Surrogate-model predictions

According to ML-r2SCAN+rVV10, rhombohedral Ni$_{3}$Se$_{2}$(10$\bar{1}$1) on a rhombohedral LiRhO$_{2}$(10$\bar{1}$4) substrate (remark: this method failed a lab check: work of separation) has a work of separation of 1.46 J/m². At the ML-r2SCAN+rVV10 level, cubic SnTe(100) on a cubic GaSb(100) substrate shows a work of separation of 0.73 J/m². At the ML-r2SCAN+rVV10 level, cubic CaTe(100) on a rhombohedral Ca$_{2}$PI(10$\bar{1}$4) substrate shows a work of separation of 0.93 J/m². According to ML-r2SCAN+rVV10, Cmcm Pd3S(001) on Pm-3n W(111) has a work of separation of 4.64 J/m².